Machine-learning estimates, not calculations

Within ML-predicted HSE06, the sodium-sodium pair (Na_{i}–Na_{i}) in C-type yttrium oxide is found to have a binding energy (positive if they attract) (Fermi level at the conduction band's bottom) of 0.12 eV.
Within ML-predicted r2SCAN, Ti migration by the interstitial mechanism in ZnSe (F-43m) (zinc-blende, charge +1) is found to have a migration barrier of 1.27 eV.